According to an ML model of a dielectric-dependent hybrid with spin–orbit coupling, the junction between KTaO₃ and BiGaO₃ on Sr₀.₅Pb₀.₅TiO₃(001) (remark: this method failed a lab check) has a barrier height for electrons going from KTaO₃ to BiGaO₃ of 0.42 eV.
At the ML model of a dielectric-dependent hybrid with spin–orbit coupling level, the junction between AgNbO₃ and K₀.₅Na₀.₅SbO₃ on SrTiO₃(001) (remark: this method failed a lab check) shows a barrier height for holes going from AgNbO₃ to K₀.₅Na₀.₅SbO₃ of 1.46 eV.
According to ML-DFT-r2SCAN, K₂CdP₂O₇ (space group C2/c, no. 15) has an estimated energy gap of 4.68 eV.
At the ML-r2SCAN with HSE06 band edges level, V on Al's site in Al2O3 (space group R-3c) (remark: further charges may be stable) shows a trap level Et − Ev (+1/0) of 3.01 eV.
According to ML-DFT-r2SCAN, the (02-21) surface of MnFe8 (space group R-3) has a workfunction of 3.95 eV.
At the ML-DFT-r2SCAN level, Y₃RhZn (space group Fmmm, no. 69) shows a bulk modulus K of 64 GPa.
At the ML-rev-vdW-DF2 level, CdPt₂Se₃ (101̄0) (space group P3̄m1, no. 164) shows a workfunction of 5.23 eV.
At the ML model of a dielectric-dependent hybrid with spin–orbit coupling level, the junction between Ba₀.₅Pb₀.₅Hf₀.₇₅Ti₀.₂₅O₃ and BaSn₀.₂₅Ge₀.₇₅O₃ on NaSbO₃(001) (remark: this method failed a lab check) shows a barrier height for holes going from Ba₀.₅Pb₀.₅Hf₀.₇₅Ti₀.₂₅O₃ to BaSn₀.₂₅Ge₀.₇₅O₃ of 0.84 eV.